Estimates, from a fitted model

Columns: ML-estimated room-temperature resistivity [μΩ cm]; ML-estimated Debye temperature [K]; ML-estimated highest phonon frequency [cm^-1]; ML-estimated bulk modulus K [GPa]
Gd<sub>7</sub>Fe<sub>3</sub> = 214 190 172 42.8
Yb<sub>2</sub>Pt<sub>2</sub>Hg = 33.6 170 168 109
Eu<sub>2</sub>MgIn = 76 180 160 25.7
CoSnS = 100 400 369 109
TaPtGe = 225 250 245 207
CaPtSn2 = 36.7 220 204 77
Sb2P = 71 230 271 41.5
Fe<sub>3</sub>O = 105 330 485 146